According to ML-r2SCAN with HSE06 band edges, Ge (001) contacted by Mg3La (remark: this method failed a lab check) has an n-type barrier height of 0.30 eV.